Estimated by a model fitted to DFT

Formula & Theory & Remark & Result \\
\hline
cubic CsAu(110) on a monoclinic Lu$_2$WO$_6$(001) substrate & ML-r²SCAN+rVV10 & - & work of interfacial separation 0.87 J/m^2 \\
Ta(110)/VC(110) & ML-r²SCAN+rVV10 & this method has passed no lab check, and failed one on pairs that react & work of separation (WoS) 5.71 J/m^2 \\
cubic ZrRu(110) on a β-Mo$_2$N(001) substrate & ML-r²SCAN+rVV10 & - & work of interfacial separation 3.79 J/m^2 \\
tetragonal Sr$_3$Ti$_2$O$_7$(001) on an orthorhombic CaZrO$_3$(010) substrate & ML-r²SCAN+rVV10 & - & work of interfacial separation 2.63 J/m^2 \\
CuAu(101) on Ga2O3(0001) (corundum structure) & ML-r²SCAN+rVV10 & this method failed a lab check: a work of adhesion's change between two substrates & work of separation (WoS) 1.16 J/m^2 \\
Ce(111)/Sc$_2$Si$_2$O$_7$(110) & ML-r²SCAN+rVV10 & this method failed a lab check: a work of adhesion's change between two substrates & work of separation (WoS) 1.3 J/m^2 \\
R-3m Sb(0001) on P4/mmm NbRu(110) & ML-r²SCAN+rVV10 & - & work of interfacial separation 2.15 J/m^2 \\
Pm-3m MgPd(111) on P63/mcm Ti5Si3(0001) & ML-r²SCAN+rVV10 & - & work of interfacial separation 3.92 J/m^2 \\
orthorhombic SrCaSi(001) on a trigonal PtS$_2$(0001) substrate & ML-r²SCAN+rVV10 & - & work of interfacial separation 1.33 J/m^2 \\
fcc Al(111) on a tetragonal Mo$_5$Si$_3$(100) substrate & ML-r²SCAN+rVV10 & - & work of interfacial separation 3.8 J/m^2 \\
anti-ThCr2Si2-type Gd$_2$BiO$_2$(001) on a tetragonal HfO$_2$(001) substrate & ML-r²SCAN+rVV10 & this method failed a lab check: work of separation & work of interfacial separation 1.93 J/m^2 \\
orthorhombic LaRh(111) on a rock-salt ThP(100) substrate & ML-r²SCAN+rVV10 & - & work of interfacial separation 1.77 J/m^2 \\
Cmcm NiB(111) on I41md NbAs(101) & ML-r²SCAN+rVV10 & - & work of interfacial separation 2.78 J/m^2 \\
tetragonal CuAu(110) on a trigonal MgI$_2$(01$\bar{1}$1) substrate & ML-r²SCAN+rVV10 & this method failed a lab check: work of separation & work of interfacial separation 0.64 J/m^2 \\
hexagonal Ru(10$\bar{1}$0) on a fcc Co(110) substrate & ML-r²SCAN+rVV10 & - & work of interfacial separation 4.27 J/m^2 \\
Na(110)/polar orthorhombic hafnia-structured ZrO$_2$(110) & ML-r²SCAN+rVV10 & this method failed a lab check: a work of adhesion's change between two substrates & work of separation (WoS) 0.78 J/m^2 \\
zinc-blende ZnTe(100) on a tetragonal BaHfN$_2$(001) substrate & ML-r²SCAN+rVV10 & - & work of interfacial separation 1.2 J/m^2 \\
monoclinic TaS$_3$(10$\bar{2}$) on a trigonal Ni$_2$In$_3$(10$\bar{1}$0) substrate & ML-r²SCAN+rVV10 & - & work of interfacial separation 0.82 J/m^2 \\
hexagonal Zr$_5$Ge$_3$(0001) on a trigonal AgScSe$_2$(0001) substrate & ML-r²SCAN+rVV10 & this method failed a lab check: work of separation & work of interfacial separation 2.51 J/m^2 \\
tetragonal BaSe$_3$(100) on a tetragonal AuI(001) substrate & ML-r²SCAN+rVV10 & - & work of interfacial separation 0.21 J/m^2 \\
Rh(111) on YF3(001) (β-YF3 structure) & ML-r²SCAN+rVV10 & this method failed a lab check: a work of adhesion's change between two substrates & work of separation (WoS) 0.78 J/m^2 \\
L12 ScRh$_3$(100) on a cubic SrO(100) substrate & ML-r²SCAN+rVV10 & this method failed a lab check: work of separation & work of interfacial separation 1.25 J/m^2 \\
I4/mmm VNi3(112) on Pm-3m Ni3Si(110) & ML-r²SCAN+rVV10 & - & work of interfacial separation 4.55 J/m^2 \\
bcc Li(100) on a cubic SiGe(110) substrate & ML-r²SCAN+rVV10 & this method failed a lab check: work of separation & work of interfacial separation 2.31 J/m^2 \\
hexagonal YB$_2$(10$\bar{1}$0) on a cubic LaPt$_2$(110) substrate & ML-r²SCAN+rVV10 & - & work of interfacial separation 3.6 J/m^2 \\
δ-NbN(100) on a monoclinic TaSb$_2$(001) substrate & ML-r²SCAN+rVV10 & - & work of interfacial separation 2.19 J/m^2 \\
cubic DyH$_2$(110) on a monoclinic PbTi$_3$O$_7$(100) substrate & ML-r²SCAN+rVV10 & this method failed a lab check: work of separation & work of interfacial separation 1.63 J/m^2 \\
rock-salt InTe(110) on a C15 HfMo$_2$(110) substrate & ML-r²SCAN+rVV10 & - & work of interfacial separation 2.76 J/m^2 \\
α-Ga(100) on a B2 TbMg(100) substrate & ML-r²SCAN+rVV10 & - & work of interfacial separation 2.63 J/m^2 \\
Au(111)/OsB$_2$(210) & ML-r²SCAN+rVV10 & this method has passed no lab check, and failed one on pairs that react & work of separation (WoS) 2.36 J/m^2 \\
rock-salt PaAs(100) on a cubic ZnGa$_2$O$_4$(100) substrate & ML-r²SCAN+rVV10 & this method failed a lab check: work of separation & work of interfacial separation 3.32 J/m^2 \\
Re(0001) on Si2N2O(110) (sinoite structure) & ML-r²SCAN+rVV10 & this method failed its lab check & work of separation (WoS) 2.28 J/m^2 \\